# Values estimated by a neural network (not first-principles results)

We ran ML-r²SCAN+rVV10 on Mg2SI2 (space group R-3m, rhombohedral) and found that its average phonon frequency ⟨ω⟩ is 159 cm-1. When CsRh2F8 (space group P-6) is calculated with ML-DFT (r2SCAN), the DOS at E_F is 0.343 per eV per atom. We ran ML-r²SCAN+rVV10 on TaP(001) [I4_1md] deposited on Mo2C(010) [Pbcn] and found that its contact potential difference (CPD) is 0.13 eV. We ran ML-DFT (r2SCAN) on a neutral strontium vacancy in Sr3Au2Zn9 (space group Immm, orthorhombic) (Sr-rich) and found that its total magnetic moment change ΔM is 0.01 Bohr magnetons. When Al3SbTe3 (space group P6_3/m, hexagonal) is calculated with ML-r²SCAN+rVV10, the phonon free energy at 600 K is -176 meV per atom. We ran ML-DFT (r2SCAN) on the (010) surface of Ba4PtC2O10 (space group Cmce) (from the bulk band edges) and found that its electron affinity χ is 0.93 eV. We ran ML-r²SCAN+rVV10 on Cs2Li3ThBiSe6 (space group Pc, monoclinic) and found that its predicted band gap with SOC is 1.91 eV. When Hf2PdGa2 (space group P4/mbm, tetragonal) is calculated with ML-DFT (r2SCAN), the atomic volume is 17.5 Å³/atom.